Formula, Method, Remark, Valence band offset ΔE_v (positive if lower in the second layer) [eV]
In0.5625Ga0.4375As/In0.5Al0.5As on InP(110), ML-HSE06 with spin–orbit coupling, this method failed a lab check, 0.3